Surrogate-model predictions

Within surrogate r2SCAN+rVV10, cubic TiW (111) [bcc (111)]/orthorhombic CoB (210) is found to have an ideal work of separation (W_sep) of 4.49 J/m².

Within surrogate r2SCAN+rVV10, cubic Pd (111)/tetragonal AgGaSe2 (101) (remark: this method failed a lab check: work of separation) is found to have an ideal work of separation (W_sep) of 1.85 J/m².

I4/mcm BaTe2(101) on I-42d MgGeAs2(100) was studied in surrogate r2SCAN+rVV10, where its ideal work of separation (W_sep) equals 0.92 J/m².

Within surrogate r2SCAN+rVV10, trigonal CaMg2As2 (10-11)/cubic CrN (100) is found to have an ideal work of separation (W_sep) of 0.9 J/m².